Surrogate-model predictions

compound  symmetry  case  method  result
C  Fd-3m  Lu on C's site next to interstitial C  ML-predicted HSE06 hybrid DFT  association energy (neutral defects, positive means attraction) 3.99 eV
rock-salt MgO  Fm-3m  V_Mg-mediated Ge_Mg diffusion, q = 0  ML-estimated r2SCAN meta-GGA  migration barrier 2.56 eV
4H-SiC  -  I_C-Li_i pair  ML-HSE06 hybrid DFT  association energy ((I_C-Li_i)× from I_C′ + Li_i•, positive means attraction) 1.31 eV
cubic InP  F-43m  Ga_P-V_In pair  ML-HSE06 hybrid DFT  association energy (Fermi level at the conduction band minimum, positive means attraction) 0.59 eV